Estimates from a network trained on simulations:

We ran ML-r²SCAN on LaWN3 (C2/c) (at 300 K) and found that its lattice thermal conductivity (c) is 4.9 W/(m K).

When ordered Zn0.5Hg0.5BiSb (I-43m, No. 217) is calculated with ML-r²SCAN, the universal anisotropy index is 0.99.